Estimates for ideal, clean interfaces

Q: What does estimated r²SCAN+rVV10 give for tetragonal niobium phosphide (101) covered by monoclinic zirconium tritelluride (001)?
A: The interfacial work of separation is 1.4 J m⁻².

Q: What does estimated r²SCAN+rVV10 give for orthorhombic palladium disulfide (001) covered by tetragonal NbPd$_3$ (001) (remark: this method failed a lab check: work of separation)?
A: The interfacial work of separation is 2.4 J m⁻².